Surrogate-model predictions

- monoclinic ZrO2, Be occupying one Zr site paired with one Te atom in place of a host O atom at nearest-neighbour distance: estimated HSE06 (remark: shallow levels aren't counted) ε(+6/+4) measured down from the conduction band edge 4.68 eV
- silicon, nearest-neighbour pair of the Co_i defect and an extra Co atom between lattice sites: estimated HSE06 binding energy in the neutral charge state 0.52 eV
- Cu2O (space group Pn-3m), single P atom replacing O and substitutional Sn on the Cu site on neighbouring sites: ML-estimated HSE06 (remark: shallow levels aren't counted) position of the +1/0 level above the VBM 0.29 eV
- bixbyite In2O3, vacancy-mediated Cu_In (V_In partner) in the -5 charge state: surrogate r2SCAN long-range migration barrier 1.88 eV
- monoclinic HfO2, In on the Hf site paired with an O_i interstitial: ML-HSE06 (remark: shallow levels aren't counted) E(+1/0) − E_VBM 1.25 eV
- zircon-type ZrSiO4, B at a Zr site paired with an Y atom occupying a Zr site: ML-estimated HSE06 neutral-state association energy 1.25 eV
- wurtzite GaN, first-neighbour pair formed by an interstitial Ga atom and substitutional I on the N site: estimated HSE06 binding energy (positive if they attract) (between neutral defects) 0.52 eV
- MgO (space group Fm-3m), single Zn atom replacing Mg next to the V_Mg defect: ML-predicted HSE06 binding energy for all-neutral constituents 1.32 eV